# Values estimated by a neural network for possibly hypothetical materials (not calculations)

compound	space group	system	functional	remark	result
WSrBa2O6	Fm-3m, cubic	(210) surface	ML-r²SCAN	-	surface formation energy 0.9 J/m^2
WSi2N4 monolayer on a Re(10-10) electrode	-	-	ML-r²SCAN+rVV10	-	ideal work of separation (unrelaxed) 0.5 J/m^2
Tc4Mo5W3Ti2	P4/mmm, tetragonal	(112) surface	ML-PBEsol	-	work function Φ 4.5 eV
V2O5	Cmcm, orthorhombic	Mo_V	ML-r²SCAN+rVV10 with HSE06 band edges	further charges may be stable	(+1/0) CTL above the VBM 2.8 eV
ScNi3	R-3m	(0001) surface	ML-r²SCAN	-	energy of adsorption of NH3 (r²SCAN meta-GGA) -1.1 eV
HgZn3Te4	Pmn21	interstitial H, in the growth that favours it most	ML-r²SCAN+rVV10 with HSE06 band edges	further charges may be stable	ΔHf (EF = E_VBM + Eg/2) 2.0 eV
MgTe(10-10) (P6_3mc)/SrS2(100) (I4/mcm) interface	-	-	ML-r²SCAN+rVV10 with HSE06 band edges	-	valence band discontinuity ΔEv (positive if higher in MgTe) -0.5 eV
a-Ta2S5 gate dielectric on Ge7Sn	-	-	ML-r²SCAN with hybrid band edges	a learned potential made the glass; this method failed a lab check	electron injection barrier 1.6 eV
glassy Se0.37Ga0.35Te0.24Sb0.04	-	-	an ML model of a learned potential	-	mass density (ρ) 4.9 g/cc
F-43m CdTe(110) on Pn-3m Cu2O(111)	-	-	ML-r²SCAN+rVV10	this method failed a lab check	work of separation (WoS) 0.9 J/m^2
Sc3AuAg2O6	P-3m1, trigonal	Sc–Au antisite pair, charge: 0	ML-r²SCAN	-	E_f (close antisite pair) 5.0 eV
Ag8Hf10As3Se4	P2, monoclinic	-	ML-r²SCAN+rVV10	-	shear elastic modulus 43 GPa
Mg2Ge(110) (Fm-3m)/SrBi2Ta2O9(100) (Cmc2_1) interface	-	-	ML-r²SCAN+rVV10 with HSE06 band edges	-	valence band discontinuity ΔEv (positive if higher in Mg2Ge) 3.3 eV
Np2BeRb2S6	C2/m, monoclinic	-	ML-HSE06	-	predicted energy band gap 2.4 eV
2L-SnBi2Te4	-	-	ML-r²SCAN+rVV10	this method failed a lab check	reversible work of separation per unit interface area 0.31 J/m^2
a-HfO2 covered by crystalline Nb3Al, with 7 O/nm² at the interface	-	-	ML-r²SCAN	a learned potential made the glass; this method failed a lab check	effective gate work function φm,eff 4.0 eV